Estimated by a model fitted to DFT

formula	functional	remark	work of separation [J/m2]
LuRh2(111) on a WB2(0001) substrate	surrogate r2SCAN+rVV10	-	5.62
Pnnm PtGe2(110) on Pm-3m Ni3Si(110)	surrogate r2SCAN+rVV10	-	3.59
Cd(0001) on a RbLaO2(10-14) substrate	surrogate r2SCAN+rVV10	this method failed a lab check: work of separation	0.59
Ca(110) on a CdP2(100) substrate	surrogate r2SCAN+rVV10	this method failed a lab check: work of separation	1.71
CdZnTe2(100) [zincblende (110)] on an AgAlTe2(103) substrate	surrogate r2SCAN+rVV10	-	0.4
interface between Fe(110) and LaScO3(010)	surrogate r2SCAN+rVV10	this method failed a lab check: a work of adhesion's change between two substrates	1.68
interface between Tl(0001) and C-ended W2C(110)	surrogate r2SCAN+rVV10	this method has passed no lab check, and failed one on pairs that react	1.52
PtIn2(111) on a MnPd(001) substrate	surrogate r2SCAN+rVV10	-	2.5